Surrogate-model predictions

ML-HSE predicts that a carbon dopant on an aluminum site next to a lithium dopant on an aluminum site in sapphire (aluminum(III) oxide) has a pairing energy (> 0 is attractive) for (C<sub>Al</sub>-Li<sub>Al</sub>) (q = -3) formed from C<sub>Al</sub> (q = -1) + Li<sub>Al</sub> (q = -2) of -0.25 eV.

surrogate HSE gives interstitial gallium next to interstitial hydrogen in wurtzite gallium mononitride a pairing energy (> 0 is attractive) for (Ga<sub>i</sub>-H<sub>i</sub>) (q = 0) formed from Ga<sub>i</sub> (q = +1) + H<sub>i</sub> (q = -1) of 1.77 eV.